Surrogate-model predictions

Task: estimate the ML-estimated r2SCAN+rVV10 result for P213 OsSi(100) on I-42m Ag2BaGeS4(001).
Answer: work of separation per unit area 1.72 J m⁻²

Q: What does ML-estimated r2SCAN+rVV10 give for Im-3m Na(110) on Cmcm YSi(010)?
A: The work of separation per unit area is 0.7 J m⁻².

Task: estimate the ML-estimated r2SCAN+rVV10 result for trinickel silicide (110)/zinc rhodium oxide (110) (remark: this method failed a lab check: work of separation).
Answer: work of separation per unit area 3.67 J m⁻²

Q: What does ML-estimated r2SCAN+rVV10 give for yttrium (0001) in contact with V-terminated SrVO$_{3}$ (001) (remark: this method has passed no lab check, and failed one on pairs that react)?
A: The interface separation energy is 3.37 J m⁻².

Task: estimate the ML-estimated r2SCAN+rVV10 result for copper (111) in contact with Ti-terminated Ti$_{2}$GaC (0001) (remark: this method has passed no lab check, and failed one on pairs that react).
Answer: interface separation energy 4.17 J m⁻²

Task: estimate the ML-estimated r2SCAN+rVV10 result for tantalum diboride (10$\bar{1}$1)/barium peroxide (110) (remark: this method failed a lab check: work of separation).
Answer: work of separation per unit area 1.1 J m⁻²

Q: What does ML-estimated r2SCAN+rVV10 give for YbHg (110)/Pd$_{4}$Se (100)?
A: The work of separation per unit area is 3.3 J m⁻².

Task: estimate the ML-estimated r2SCAN+rVV10 result for I41/amd Sn(110) on Pnma SrCaGe(001) (remark: this method failed a lab check: work of separation).
Answer: work of separation per unit area 1.48 J m⁻²